- tetragonal BMoCo$_{2}$P$_{2}$ (#115): ML-r²SCAN+rVV10 estimated band gap 0.00 eV
- tetragonal Cu$_{2}$CdSnS$_{4}$(001) with a cubic LiGa(110) overlayer: ML-r²SCAN+rVV10 with HSE06 band edges (remark: this method failed a lab check) electron barrier 0.15 eV
- melt-quenched amorphous 51.9SiO$_{2}$–22.2Al$_{2}$O$_{3}$–14.8Y$_{2}$O$_{3}$–11.1B$_{2}$O$_{3}$ (mol%): ML-r2SCAN (remark: a learned potential made the glass) static dielectric constant 7.6
- orthorhombic Be$_{2}$NiAl$_{2}$GeO$_{8}$(1 0 2) (#26): ML-r²SCAN+U surface energy 1.85 J/m2
- monolayer MoSi2N4 on Td-MoTe2: ML-r²SCAN+rVV10 with HSE06 band edges (remark: this method failed a lab check) electron barrier 1.03 eV
- ScTiCN (R-3m): ML-r2SCAN bulk modulus 232 GPa
- Sr3NiS4 (P2/m): ML-r2SCAN estimated band gap 0.51 eV
- orthorhombic Y$_{2}$B$_{3}$V$_{2}$(1 0 1) (#65): ML-r2SCAN work function 3.53 eV
- YSc2Cu3 (P4/mmm): ML-r2SCAN estimated band gap 0.00 eV
- hexagonal Sc$_{10}$Ti$_{2}$Si$_{3}$Bi$_{5}$(10$\bar{1}$2) (#189): ML-r2SCAN surface energy 1.12 J/m2
- a-SiO$_{2}$/a-HfO$_{2}$ (oxide layer: 50% Na + 50% V): ML-r2SCAN (remark: a learned potential made the glass; this method failed a lab check; the HfO2 is largely crystalline) threshold shift -1.096 V
- TbCu(SO₄)(OH)₃ (Pnma, orthorhombic): ML-r2SCAN mean electron mass 16.5 m_e
- Cd(0001) on AlN(11−20) (wurtzite structure): ML-r²SCAN+rVV10 (remark: this method failed a lab check) work of separation 0.90 J/m²
- TiN(001) on IrO2(101) (rutile structure): ML-r²SCAN+rVV10 (remark: this method failed a lab check) work of separation 3.00 J/m²
- ML phosphorene contacted by Pt(100): ML-r²SCAN+rVV10 unrelaxed work of separation 3.55 J/m²
- melt-quenched amorphous 67SnO$_{2}$–23ZnO–10HfO$_{2}$ (mol%): ML-r2SCAN (remark: a learned potential made the glass) static dielectric constant 15.2
- rhombohedral Be$_{3}$NiO$_{4}$(11$\bar{2}$0) (#167): ML-r2SCAN surface energy 1.51 J/m2
- orthorhombic KO(111) with a cubic Nb(100) overlayer, coincidence cell 3: ML-r²SCAN+rVV10 with HSE06 band edges (remark: this method failed a lab check) electron barrier 3.03 eV
- ZrTiWS7 (Pmma): ML-r²SCAN+rVV10 bulk modulus 40.8 GPa
- ML MoSSe (Se side down) contacted by Rh(100): ML-r²SCAN+rVV10 unrelaxed work of separation 1.57 J/m²
- Sc6IrP2 (P-62m), (21-31) surface: ML-r2SCAN work function 3.25 eV
- melt-quenched amorphous 50Ta$_{2}$O$_{5}$–34Bi$_{2}$O$_{3}$–16Nb$_{2}$O$_{5}$ (mol%): ML-r2SCAN (remark: a learned potential made the glass) static dielectric constant 24.0
- Mg2TeS (I-42d): ML-r²SCAN and r²SCAN+rVV10 electronic permittivity 4.51
- melt-quenched amorphous 71Ta$_{2}$O$_{5}$–17Al$_{2}$O$_{3}$–12Bi$_{2}$O$_{3}$ (mol%): ML-r²SCAN with HSE06's shift (remark: a learned potential made the glass; this method failed a lab check) estimated Tauc gap 4.57 eV
- tetragonal NaMg$_{2}$GaTe$_{4}$(1 0 2) (#121): ML-r²SCAN+rVV10 surface energy 0.41 J/m2
- α-Cr, dilute limit of Sr doping: ML-r2SCAN heat of solution from its element 5.48 eV
- monoclinic Ac$_{2}$MgNi$_{2}$I$_{3}$N$_{3}$ (#15): ML-r²SCAN+rVV10 estimated band gap 0.99 eV
- amorphous Ni87W13: ML-r2SCAN (remark: a learned potential made the glass) formation energy 0.12 eV/atom
- NbB on top of ZnSe(001): ML-r2SCAN interface energy 1.47 J/m²
- cubic Ga$_{7}$AlP$_{8}$ (#216), Cr at the Ga position: ML-r²SCAN with HSE06 band edges (remark: further charges may be stable) transition level above valence band (0/-1) 1.27 eV
- monoclinic Y$_{2}$O$_{3}$ (#12), N at the O position: ML-r²SCAN with HSE06 band edges (remark: further charges may be stable) transition level above valence band (+1/0) 1.67 eV
- rhombohedral NaTlO$_{2}$(10$\bar{1}$4) on top of rhombohedral MoS$_{2}$(0001), coincidence cell 2: ML-r²SCAN+rVV10 with HSE06 band edges valence offset (film less substrate) -0.48 eV